Approximate values from a learned model for known or invented materials:

When trigonal Bi4MnS4 [P-3m1] is calculated with ML-r2SCAN+D4, the shear modulus of elasticity is 12.9 GPa.

When CaAgGe [C2/m] is calculated with ML-r2SCAN meta-GGA, the shear modulus of elasticity is 33.8 GPa.